# Learned estimates of DFT results for known or invented materials (not first-principles results)

ML-r²SCAN+rVV10 gives K2TlAl (Fm-3m) a modulus of elasticity in shear of 10 GPa.
ML-r²SCAN+rVV10 gives melt-quenched amorphous P26.8Si2O71.1 (remark: a learned potential made the glass) an E_form of -2.2 eV per atom.
ML-HSE06 predicts that Sr4CuGe3O12 (Im-3m) has a predicted energy band gap of 0.0 eV.
ML-r²SCAN with HSE06 band edges predicts that a TiN/Si (100) Schottky junction (remark: this method failed a lab check) has a Schottky barrier Φ_n of 0.6 eV.
ML-r2SCAN predicts that Zr2NbN2(101) (C2/m) has a work function Φ of 2.9 eV.
ML-r²SCAN+rVV10 predicts that amorphous In46Zn29Ge16Zr9 oxide (remark: a learned potential made the glass) has a Young's modulus (Y) of 101 GPa.
ML-PBEsol with spin–orbit coupling gives Ca2MgPt2 (Immm) a resistivity ρ at 300 K of 10 μΩ-cm.
an ML model of a dielectric-dependent hybrid with spin–orbit coupling predicts that the Sr0.5Pb0.5Zr0.75Ti0.25O3/CaHfO3 interface, coherently strained to (001)-oriented LaScO3 (remark: this method failed a lab check) has a valence band offset (Sr0.5Pb0.5Zr0.75Ti0.25O3 relative to CaHfO3) of 1.3 eV.
ML-r2SCAN gives a dilute Mg solute in Ru (P63/mmc) a dissolution energy from the elemental solute of 1.0 eV.
ML-r2SCAN predicts that Pd3Pb on CdSe(0001) has an interfacial energy of 0.5 J/m².
ML-r²SCAN with HSE06 band edges predicts that a Ti2AlC/AlN (0001) Schottky junction (remark: this method failed a lab check) has a Schottky barrier Φ_n of 3.2 eV.
ML-r²SCAN+U predicts that LiGdO2 (Pnma) (remark: without LO-TO splitting) has a highest Γ-point phonon frequency of 658 cm-1.
ML-r²SCAN+rVV10 with HSE06 band edges predicts that I-4 Ni3P(100) on Cmc21 Si2N2O(110) (remark: this method failed a lab check) has a Schottky barrier Φ_n of 4.2 eV.
ML-r²SCAN+rVV10 predicts that the PdBi2/1L MoTe2 contact has an unrelaxed W_sep of 0.3 J/m².
ML-HSE06 with spin–orbit coupling predicts that Cd0.1875Mg0.8125S/Al0.8125Ga0.1875Sb on ZnTe(001) (remark: this method failed a lab check) has a conduction band offset (Al0.8125Ga0.1875Sb relative to Cd0.1875Mg0.8125S) of 0.4 eV.
ML-r2SCAN gives CdNiTi2O7 (P21/m) a total (electronic + ionic) dielectric constant of 32.
ML-r²SCAN+rVV10 gives CuPt2Te4(010) (Cmmm) a work function Φ of 4.7 eV.
ML-r²SCAN+rVV10 gives R-3m KBiS2(10-14) on I4/mmm Bi2O2Se(101) (remark: this method failed a lab check) an ideal work of separation (W_sep) of 0.6 J/m².
ML-r²SCAN+rVV10 gives AgMg (110)/La-terminated La2SiO5 (010) (remark: this method failed a lab check) a separation work of 0.9 J/m².
ML-HSE06, on the structure from r²SCAN gives strontium pyroantimonate (Sr2Sb2O7) (P3m1) an ε_∞ (HSE06) of 3.6.
ML-r²SCAN+rVV10 with HSE06 band edges gives a Bi atom occupying a Se lattice site (BiSe) in W3Te2Se4 (P-6m2) (in the growth that favours it most) (remark: further charges may be stable) a formation energy for E_F in the middle of the band gap of 1.1 eV.
ML-r²SCAN with HSE06 band edges gives P on S's site in Ge3Ir2S3 (R-3) (remark: further charges may be stable) a charge-state transition level (0/-) referenced to the VBM of 0.0 eV.
ML-r²SCAN+rVV10 predicts that KAs3Y4(241) (Cmmm) has a work function Φ of 2.9 eV.
ML-r2SCAN gives the (10-14) surface of zinc silicon nitride (ZnSiN2) (R-3) a valence band maximum below the vacuum level of 5.3 eV.
ML-r2SCAN gives potassium tetrafluoroaurate(III) (KAuF4) (I4/mcm) a total (electronic + ionic) dielectric constant of 4.2.
ML-r2SCAN predicts that amorphous Al47Si43Ta10 oxide (remark: a learned potential made the glass) has an E_form of -3.0 eV per atom.
ML-r²SCAN+rVV10 gives Ba6Ag2Ni (Fmmm) a ΔE_f of -0.1 eV per atom.
ML-r²SCAN+rVV10 predicts that Re (0001)/PtSi (210) (remark: this method failed a lab check) has a separation work of 3.5 J/m².
ML-r2SCAN predicts that Sc2TiAl3 (Imma) has a free-carrier plasma frequency of 2.6 eV.
ML-r2SCAN predicts that a neutral O vacancy in Sc7O6N3 (P-31m) (O-rich) has a formation enthalpy of 6.2 eV.
ML-r2SCAN gives HfTi on amorphous HfO2 with 4.5 O/nm² between them (remark: a learned potential made the glass) a rigid work of separation of 3.7 J/m².
ML-r2SCAN predicts that La3NiIrCuAl3 (P-6) has a free-carrier plasma frequency of 3.1 eV.